Estimates from a network trained on simulations for real and hypothetical materials:

With ML-r²SCAN, we obtain for KTlLa<sub>4</sub>O<sub>4</sub>Te<sub>3</sub> [Cmmm] a predicted band gap E<sub>g</sub> of 1.24 eV.
Calculations on BaSr<sub>2</sub>CaSnSeO<sub>4</sub> [P1] with ML-r2SCAN+rVV10 yield a predicted band gap E<sub>g</sub> of 2.18 eV.
With ML-r²SCAN, we obtain for Ir<sub>2</sub>As [Amm2] a predicted band gap E<sub>g</sub> of 0.00 eV.
With ML-r2SCAN+U, we obtain for NbFeO3 [Pm-3m] a predicted band gap E<sub>g</sub> of 0.00 eV.